Na3Mg6AlP6O24 (space group P-1) | ML-r2SCAN | formation energy from the elements -2.79 eV/atom
Ni8CeTbRbCsAs8 (space group P4/mmm) | ML-r2SCAN | shear modulus of elasticity 26.9 GPa
Tl2CrO4 (thallium chromate) (space group P-3m1) | ML-r2SCAN | electronic part of the relative permittivity at the r²SCAN level 4.67
BaGa3Te4Pd (space group R-3) | ML-r²SCAN+rVV10 | Drude plasma frequency 1.77 eV
RhAs on H-terminated diamond(001) | ML-r²SCAN with HSE06 band edges (remark: this method failed a lab check) | n-type Schottky barrier height 4.91 eV
Pt3Pd2Sr(114) slab (space group I-4m2) | ML-r2SCAN | E_vac − EF 4.32 eV
Ca2BN2Br(0001) slab (space group R-3m) | ML-r2SCAN | ionization potential (IP) 6.26 eV
B4SiO8 (space group C2/m), Si antisite on the B site (Si_B) | ML-DD-RSH-CAM (remark: further charges may be stable) | charge-state transition level (0/+) referenced to the VBM 7.90 eV